Values estimated by a neural network for possibly hypothetical materials (not simulated directly):

[ML-r2SCAN+rVV10] Ge20Cl26CoF8N4O10 in P-1: estimated least direct gap slope with log volume = 0.6 eV
[ML-r2SCAN+rVV10] Sc4RbKCs2O8 in Cmcm: estimated least direct gap slope with log volume = -0.9 eV
[ML-r2SCAN meta-GGA] Bi2In5AcO12 in Ia-3d: estimated least direct gap slope with log volume = -2.7 eV
[ML-r2SCAN meta-GGA] InRb3S3 in C2/m: estimated least direct gap slope with log volume = -2.2 eV